Q: What does ML-r2SCAN give for Zn3InPTe3 [R3m] (at 300 K)?
A: The isotopically pure lattice thermal conductivity is 11.4 W/(m K).

Q: What does ML-r2SCAN give for TiBeN₂ [P4̄m2] (temperature: 300)?
A: The mean lattice thermal conductivity with one isotope of each element at 300 K by the Boltzmann equation in r2SCAN is 71 W/(m K).

Q: What does ML-r2SCAN give for K₂GeSe₃ [P1̄] (temperature: 300)?
A: The mean lattice thermal conductivity with one isotope of each element at 300 K by the Boltzmann equation in r2SCAN is 0.56 W/(m K).

Task: estimate the ML-r²SCAN+rVV10 result for Ba₄GeO₂F₆ [P4̄2m] (at 300 K).
Answer: isotopically pure lattice thermal conductivity 1.53 W/(m K)

Task: estimate the ML-r2SCAN result for WPm₃O₆Cl₃ [P6₃/m] (at 300 K).
Answer: isotopically pure lattice thermal conductivity 2.96 W/(m K)

Q: What does ML-r2SCAN give for WLa₆O₁₂ [R3̄]?
A: The mean lattice thermal conductivity with one isotope of each element at 300 K by the Boltzmann equation in r2SCAN is 3.5 W/(m K).

Q: What does ML-r²SCAN+rVV10 give for SrBTeO [C2/m] (temperature: 300)?
A: The mean lattice thermal conductivity with one isotope of each element at 300 K by the Boltzmann equation in r2SCAN is 3.7 W/(m K).

Q: What does ML-r²SCAN+rVV10 give for UCa₁₄K₂Se₆S₁₀ [C2/c] (at 300 K)?
A: The isotopically pure lattice thermal conductivity is 5.3 W/(m K).

Q: What does ML-r²SCAN+rVV10 give for C₁₂H₁₁NO₃ [Pc] (at 300 K)?
A: The isotopically pure lattice thermal conductivity is 1.48 W/(m K).

Task: estimate the ML-r²SCAN+rVV10 result for Au₂BaGeSe₄ [C222₁] (temperature: 300).
Answer: mean lattice thermal conductivity with one isotope of each element at 300 K by the Boltzmann equation in r2SCAN 0.84 W/(m K)

Q: What does ML-r²SCAN+rVV10 give for Au₃K₃As₂ [R3̄m] (at 300 K)?
A: The isotopically pure lattice thermal conductivity is 0.62 W/(m K).

Q: What does ML-r2SCAN give for K2BiNbO6 [Fm-3m] (at 300 K)?
A: The isotopically pure lattice thermal conductivity is 7.7 W/(m K).

Q: What does ML-r2SCAN give for Ba2WMoO8 [I-4] (temperature: 300)?
A: The mean lattice thermal conductivity with one isotope of each element at 300 K by the Boltzmann equation in r2SCAN is 2.27 W/(m K).

Task: estimate the ML-r2SCAN result for SrVO₆P [P2₁/c] (at 300 K).
Answer: isotopically pure lattice thermal conductivity 2.19 W/(m K)

Q: What does ML-r²SCAN+U give for V₂BiYO₈ [I4̄m2] (at 300 K)?
A: The isotopically pure lattice thermal conductivity is 3.06 W/(m K).

Q: What does ML-r2SCAN give for Cd₉Zn₃Ti₄Se₂₄ [R3] (at 300 K)?
A: The isotopically pure lattice thermal conductivity is 0.90 W/(m K).

Q: What does ML-r2SCAN give for PtGdO₂ [R3̄m] (at 300 K)?
A: The isotopically pure lattice thermal conductivity is 12.0 W/(m K).

Q: What does ML-r²SCAN+U give for TlVS₂O₈ [R3̄] (at 300 K)?
A: The isotopically pure lattice thermal conductivity is 1.30 W/(m K).

Task: estimate the ML-r2SCAN result for NiB₄₈As₈ [Cm] (at 300 K).
Answer: isotopically pure lattice thermal conductivity 49 W/(m K)

Task: estimate the ML-r²SCAN+U result for VSnO₄ [I4₁md] (at 300 K).
Answer: isotopically pure lattice thermal conductivity 4.7 W/(m K)

Task: estimate the ML-r2SCAN result for HfLi₂K₂O₄ [Cmce].
Answer: mean lattice thermal conductivity with one isotope of each element at 300 K by the Boltzmann equation in r2SCAN 1.41 W/(m K)

Q: What does ML-r2SCAN give for Be₄MgCN₂ [R3̄m] (temperature: 300)?
A: The mean lattice thermal conductivity with one isotope of each element at 300 K by the Boltzmann equation in r2SCAN is 32.0 W/(m K).

Q: What does ML-r²SCAN+rVV10 give for C₁₀H₉Cl₄N₃Pt [P2₁/m] (at 300 K)?
A: The isotopically pure lattice thermal conductivity is 1.29 W/(m K).

Q: What does ML-r2SCAN give for SiSnGeO₆ [Pmmn]?
A: The mean lattice thermal conductivity with one isotope of each element at 300 K by the Boltzmann equation in r2SCAN is 25.1 W/(m K).